## SrCaZn2O4 (P21/m)
ML-r²SCAN results
electron effective mass: 0.37 electron masses

## monoclinic Al1 Ba2 La1 Te5 (Cm)
ML-r2SCAN+rVV10 results
electron effective mass: 0.47 electron masses